According to an ML model of the study of adsorption in HSE06+D4 (starting from r2SCAN+rVV10's structures), AuFe₅B₂ (001) (I4/mcm) has a HSE06+D4 adsorption energy of carbon of 1.85 eV.

At the ML-HSE06 hybrid DFT level, BaCo₂As₂O₈ (R-3) shows an ion-clamped dielectric constant of 3.34.